Machine-learning estimates, not calculations

We ran estimated HSE06 on interstitially diffusing Ta in the +5 charge state in ZnS in F-43m (zinc-blende) and found that its migration barrier is 1.97 eV. We ran estimated HSE06 on a nearest-neighbor pair of an O interstitial and a Sc atom occupying a Ga site in wurtzite GaN in P63mc (remark: shallow levels aren't counted) and found that its thermodynamic charge transition level (+1/0) from the valence band is 0.32 eV. We ran surrogate HSE06 on a nearest-neighbor pair of Ca replacing a Ga atom and an Ag atom occupying a Ga site in InGaZnO4 in P2/m (an ordered alloy) and found that its complex binding energy with E_F at the conduction band's bottom is -0.69 eV. We ran estimated HSE06 on a nearest-neighbor pair of lutetium at a silicon site and arsenic at a silicon site in alpha-quartz SiO2 in P3221 and found that its Fermi-level-dependent binding energy at mid-gap is 1.49 eV. We ran ML-estimated HSE06 on P substituting for C beside substitutional Hf on the C sublattice in C in Fd-3m and found that its E_B (neutral) is -1.13 eV. When one La atom in place of a host Zr atom and the Ni interstitial side by side in monoclinic ZrO2 is calculated with ML-predicted HSE06 (remark: shallow levels aren't counted), the -1/-2 ionization level above the VBM is 5.13 eV. We ran ML-estimated HSE06 on the Ge_La-Cu_i complex in hexagonal La2O3 (remark: shallow levels aren't counted) and found that its transition level above valence band (+3/+2) is 1.87 eV. When the Mg_Si-Cr_i pair in 4H-SiC is calculated with ML-HSE06, the binding energy with pair and constituents neutral is 4.46 eV. We ran ML-predicted HSE06 on C on Hf's site next to W on Hf's site in polar orthorhombic HfO2 (remark: shallow levels aren't counted) and found that its thermodynamic -4/-5 level above the valence band is 5.34 eV. We ran ML-HSE06 on a nearest-neighbor pair of interstitial N and a Sc_Sn substitution in rutile SnO2 (remark: shallow levels aren't counted) and found that its transition level above valence band (+2/+1) is 0.89 eV. When the As_In-Ga_O pair in bixbyite In2O3 in Ia-3 is calculated with ML-HSE06 (remark: shallow levels aren't counted), the +1/0 level relative to the VBM is 2.5 eV. When the first-neighbour pair formed by Se at a site normally held by N and As at a site normally held by N in orthorhombic Si2N2O is calculated with ML-estimated HSE06, the pair binding energy (As_N(0) + Se_N(+1) → As_N–Se_N(+1)) is 0.18 eV. We ran surrogate HSE06 on Ca replacing a Ga atom paired with a Sn_Ga substitution in β-Ga2O3 (remark: shallow levels aren't counted) and found that its energy of the +1/0 transition below the conduction band bottom is 3.7 eV. We ran estimated r2SCAN on vacancy-assisted As on O sites (with V_O) with charge +3 in HfSiO4 (zircon-type) and found that its hopping barrier for long-range diffusion is 2.77 eV. We ran surrogate r2SCAN on mobile interstitial Zr [0] in rhombohedral YOF and found that its kinetic barrier to long-range diffusion is 1.81 eV. We ran surrogate HSE06 on a single Te atom replacing Ge adjacent to the Mn interstitial in germanium and found that its energy released by the reaction Te_Ge(+2) + Mn_i(0) + e⁻ → Te_Ge–Mn_i(+1) is 0.48 eV. When interstitial Co beside substitutional Ga on the Zn sublattice in wurtzite ZnO in P63mc is calculated with ML-predicted HSE06, the pair binding energy at total charge +2 is -0.65 eV. We ran ML-predicted HSE06 on C on O's site next to interstitial O in α-Al2O3 in R-3c and found that its binding energy (positive if they attract) (C_O(+3) + O_i(0) → C_O–O_i(+3)) is 3.62 eV. We ran surrogate HSE06 on N atom at an interstitial site, q = -1 in YF3 in Pnma (orthorhombic) and found that its migration barrier is 1.04 eV. When P replacing a Ge atom next to interstitial Mn in SiGe, ordered as zinc blende (the real alloy is random) is calculated with ML-estimated HSE06 (remark: shallow levels aren't counted), the energy of the +2/+1 transition above the valence band top is 0.41 eV. When the nearest-neighbour configuration of the Nb-on-In substitution and a single Se atom replacing P in zinc-blende InP is calculated with ML-estimated HSE06 (remark: shallow levels aren't counted), the +2/+1 level relative to the VBM is 0.43 eV. When In at a Si site next to an In atom occupying a Si site in beta-Si3N4 in P63/m is calculated with surrogate HSE06, the reaction energy gain for In_Si(-1) + In_Si(-1) → In_Si–In_Si(-2) is -0.78 eV. When the Zn_Sr-O_i complex in tetragonal SrTiO3 is calculated with estimated HSE06 (remark: shallow levels aren't counted), the energy of the +1/0 transition below the conduction band bottom is 2.49 eV. When a complex of a Sb atom occupying a B site and substitutional Se on the N sublattice in BN in F-43m is calculated with ML-estimated HSE06, the complex binding energy, Sb_B(0) + Se_N(+1) → Sb_B–Se_N(+1) is 0.43 eV.